Surrogate-model predictions

4H-SiC, Hf occupying one Si site with an extra N atom between lattice sites as its nearest neighbour; ML-predicted HSE06 (remark: shallow levels aren't counted); location of ε(+2/+1) above the valence band edge: 0.22 eV
diamond cubic Si (Fd-3m), Al-on-Si substitution next to substitutional Mo on the Si site; ML-estimated HSE06 (remark: shallow levels aren't counted); +1/0 thermodynamic level (from VBM): 0.95 eV
α-Al2O3, Al on O's site next to Sc on Al's site; ML-HSE06 (remark: shallow levels aren't counted); transition level for 0/-1 relative to the VBM: 4.9 eV
α-quartz SiO2, nearest-neighbor pair of a chromium interstitial and a vacant oxygen site; ML-estimated HSE06 (remark: shallow levels aren't counted); thermodynamic charge transition level (0/-1) from the valence band: 7.1 eV
rhombohedral LaAlO3 (R-3c), one Na atom in place of a host Al atom in the first coordination shell of one Mo atom in place of a host La atom; ML-HSE06 (remark: shallow levels aren't counted); -2/-3 level relative to the VBM: 5 eV
wurtzite GaN, Te on N's site next to interstitial Cl; ML-estimated HSE06 (remark: shallow levels aren't counted); +1/0 ionization level above the VBM: 2.05 eV
InGaZnO4 (P2/m), F_O-Na_Ga pair, an ordered alloy; ML-estimated HSE06 (remark: shallow levels aren't counted); location of ε(0/-1) above the valence band edge: 0.71 eV
monoclinic ZrO2, Ba_Zr substitution paired with F replacing an O atom; estimated HSE06 (remark: shallow levels aren't counted); ε(+1/-1) − E_V: 1.44 eV
bixbyite In2O3, N_O substitution paired with Na on the In site; ML-estimated HSE06 (remark: shallow levels aren't counted); location of ε(+2/+1) above the valence band edge: 1.39 eV
baddeleyite-type HfO2, interstitial Be and Sn on the Hf sublattice side by side; estimated HSE06 (remark: shallow levels aren't counted); 0/-2 thermodynamic level (from VBM): 4.89 eV
zircon-type HfSiO4, Ti occupying one Hf site in the first coordination shell of one Fe atom in place of a host Hf atom; estimated HSE06 (remark: shallow levels aren't counted); transition level above valence band (+1/0): 0.69 eV
HfZrO4 (Pc), La-on-Hf substitution and one Cr atom in an interstitial position on neighbouring sites, an ordered alloy; estimated HSE06 (remark: shallow levels aren't counted); (+2/+1) level measured from the valence band maximum: 2.25 eV
zinc-blende InP, complex of As substituting for In and one N atom in place of a host P atom at nearest-neighbour separation; estimated HSE06 (remark: shallow levels aren't counted); transition level above valence band (+1/0): 0.57 eV
germanium, nearest-neighbor pair of Sn in place of one Ge atom and substitutional O on the Ge sublattice; ML-predicted HSE06 (remark: shallow levels aren't counted); 0/-1 level relative to the VBM: 0.69 eV
rutile GeO2 (P42/mnm), Sb on Ge's site next to interstitial vanadium (V, which isn't a vacancy); ML-hybrid DFT (HSE06) (remark: shallow levels aren't counted); transition level above valence band (+4/+3): 1.57 eV
zinc-blende AlAs (F-43m), extra, interstitial Be atom beside S in place of one As atom; ML-predicted HSE06 (remark: shallow levels aren't counted); transition level above valence band (+3/+1): 0.42 eV